# Machine-learning estimates for known or invented materials

Calculations on Sr2SiSe4 (P2_1/m) with ML-DFT-HSE06 yield a double refraction of 0.05.
With ML-r2SCAN+U and HSE06, we obtain for V2PO6 (Pnma) a double refraction of 0.22.
Calculations on KVSe2 (R-3m) with ML-DFT-HSE06 yield a double refraction of 0.76.
Calculations on Cs2K2Zr2Ti6Se9O9 (Fmmm) with ML-DFT-r2SCAN yield a double refraction of 0.82.
Calculations on CsReO2F4 (P-42_1m) with ML-DFT-HSE06 yield a double refraction of 0.01.
With ML-DFT-HSE06, we obtain for CuS2O7 (P2_1/c) a double refraction of 0.04.
Calculations on Mo3Te4Se2 (P3m1) with ML-DFT-HSE06 yield a double refraction of 1.51.
Calculations on Mg2Mn(NbO4)2 (P2_1/c) with ML-r2SCAN+U and HSE06 yield a double refraction of 0.09.
With ML-DFT-r2SCAN, we obtain for CaC8O4F4·4H2O (P2_1/m) a double refraction of 0.25.
Calculations on Mg3SiO5 (P6_3mc) with ML-DFT-HSE06 yield a double refraction of 0.01.
Calculations on C6H2KN3O7 (P21/m) with ML-DFT-r2SCAN yield a double refraction of 0.39.
Calculations on Sb2O2(TeO3) (Aem2) with ML-r2SCAN, of the electrons alone, at long wavelengths yield a double refraction of 0.15.